formula, method, remark, electron barrier [eV]
amorphous Ba2In2O5 on monolayer WS2, ML-r²SCAN with hybrid band edges, a learned potential made the glass; this method failed a lab check, 1.57